Surrogate-model predictions

film of orthorhombic BaPd(010) on bcc Mo(100) by surrogate r2SCAN+rVV10 -> ideal work of separation 2.07 J m⁻²
film of orthorhombic AlInN2(100) [wurtzite (11-20)] on monoclinic HgCdO2(010) by surrogate r2SCAN+rVV10 -> ideal work of separation 1.77 J m⁻²